ML estimates for possibly hypothetical materials.

With ML-DFT-r2SCAN, we obtain for orthorhombic AsInTeZn (Pmn21) an optical dielectric constant calculated with r2SCAN of 10.